A fitted model's guesses for real and hypothetical materials (not first-principles results).

Calculations on Ge and Mg on each other's sites in Mg2GeSe4 in Ama2 (charge: 0) with ML-r²SCAN+rVV10 yield an energy to exchange two nearby atoms of 1.49 eV.
Calculations on a single Gd ↔ V site swap in GdVO₄ in C2/c (charge: 0) with ML-r²SCAN yield an energy to exchange two nearby atoms of 4.71 eV.
With ML-r²SCAN, we obtain for a single Ir ↔ Te site swap in IrSbTe in P2₁/c (charge: 0) an energy to exchange two nearby atoms of 4.50 eV.
Calculations on a single Ga ↔ Te site swap in Ga₃Te₄ in R3̄m (charge: 0) with ML-r²SCAN+rVV10 yield an energy to exchange two nearby atoms of 1.88 eV.
Calculations on a single C ↔ N site swap in Er₂CN in P4/mmm (charge: 0) with ML-r²SCAN yield an energy to exchange two nearby atoms of -0.07 eV.
With ML-r²SCAN, we obtain for Ba and Sr on each other's sites in BaSrNb2O7 in Cm (charge: 0) an energy to exchange two nearby atoms of 0.00 eV.
With ML-r²SCAN, we obtain for a single Cu ↔ Rh site swap in Ca₃Cu₁₉As₁₃Rh in P4/nmm (charge: 0) an energy to exchange two nearby atoms of 0.39 eV.
Calculations on a single Hf ↔ Fe site swap in HfFe₅ in P6/mmm (charge: 0) with ML-r²SCAN yield an energy to exchange two nearby atoms of 1.58 eV.
With ML-r²SCAN, we obtain for a single Sn ↔ Pt site swap in PtSnS₄ in P3 (charge: 0) an energy to exchange two nearby atoms of 0.05 eV.
Calculations on Sn and Cr on each other's sites in CrSn2 in Fddd (charge: 0) with ML-r²SCAN yield an energy to exchange two nearby atoms of 1.58 eV.
Calculations on a single Al ↔ Sr site swap in Sr₃Al₂O₆ in I4/mmm (charge: 0) with ML-r²SCAN yield an energy to exchange two nearby atoms of 4.51 eV.
With ML-r²SCAN, we obtain for a single F ↔ H site swap in K₂AlHF₄ in P4/mmm (charge: 0) an energy to exchange two nearby atoms of 0.72 eV.
Calculations on a single Cu ↔ Sb site swap in SrCuSb in P6₃/mmc (charge: 0) with ML-r²SCAN+rVV10 yield an energy to exchange two nearby atoms of 2.75 eV.
With ML-r²SCAN+rVV10, we obtain for a single Se ↔ Rh site swap in NdRhSe₃ in Cmcm (charge: 0) an energy to exchange two nearby atoms of 3.70 eV.
Calculations on a single Bi ↔ Sr site swap in Sr₇InBi₇Se₁₄NF₈ in P2₁ (charge: 0) with ML-r²SCAN+rVV10 yield an energy to exchange two nearby atoms of 0.40 eV.
Calculations on a single Hf ↔ Nb site swap in Hf₄NbN₅ in P6₃/mmc (charge: 0) with ML-r²SCAN yield an energy to exchange two nearby atoms of 0.14 eV.
Calculations on a single Ag ↔ In site swap in AgIn₃As₂Se₂ in P4̄m2 (charge: 0) with ML-r²SCAN+rVV10 yield an energy to exchange two nearby atoms of 0.75 eV.
With ML-r²SCAN, we obtain for Co and Ru on each other's sites in Co2RuZn3 in P4/mmm (charge: 0) an energy to exchange two nearby atoms of -0.23 eV.
With ML-r²SCAN, we obtain for a single Mn ↔ Pt site swap in Li₂MnPt₉ in P4/mmm (charge: 0) an energy to exchange two nearby atoms of 0.31 eV.
With ML-r²SCAN, we obtain for a single Al ↔ Mn site swap in Mn₃AlFe₆P₂ in C2/c (charge: 0) an energy to exchange two nearby atoms of -0.06 eV.
With ML-r²SCAN+rVV10, we obtain for a single Se ↔ Tl site swap in Tl₂Se₂O₅ in P2₁/c (charge: 0) an energy to exchange two nearby atoms of 1.74 eV.
With ML-r²SCAN, we obtain for a single Al ↔ Fe site swap in Sc₆Al₄Fe₃N₁₃ in Pna2₁ (charge: 0) an energy to exchange two nearby atoms of -0.33 eV.
Calculations on a single Hg ↔ Zr site swap in La₂HgZrS₆ in P2₁/c (charge: 0) with ML-r²SCAN yield an energy to exchange two nearby atoms of 1.06 eV.
With ML-r²SCAN, we obtain for a single Hf ↔ Ti site swap in ordered Hf₀.₅Ti₁.₅Sb in I4mm (charge: 0) an energy to exchange two nearby atoms of 0.07 eV.